Estimates, from a fitted model

Columns: ML-estimated thermal conductivity [W/m·K]; ML-estimated bulk modulus B [GPa]
I6K2Mo 0.66 13.3
Be2DySb3Sr 2.1 55
Mn0.86Cd0.14Te 1.7 35.8
CeNi5P3 4.9 156
BiCu3S4 1.8 71
NaSe3TmZn 1.4 37.5
Al10GePb3O20 (space group C2/m) 2.8 86
ordered Mg2Si0.25Sn0.75 (space group Fm-3m) 3.7 45.0
SrYO2(NO3) 1.6 76
Cr1.5CuSn0.5S4 1.5 85
Ca9S4Sb9 3.1 44.4
C3MoO12Te3 1.6 31.6
Al2GeO5 8 155
Cs3NbS6Sn 0.57 18.0
ErIO 3.1 41.5
Ga2Se6SiSr 0.68 40.9
Ca3F16Nb2 2.3 37.2
Ho2Fe2Lu2Ge6O21 3.6 156
Mn3S6Sn2 1.7 44.4
Zr1.12Ir0.931Ru0.049Sb0.9 6.2 159
HoSiNi2 13 128
Al0.1TlIn0.9Te2 0.39 20.5
AlGa6Te2 6.8 41.7
YRh2.7Ni0.3C0.444 15 185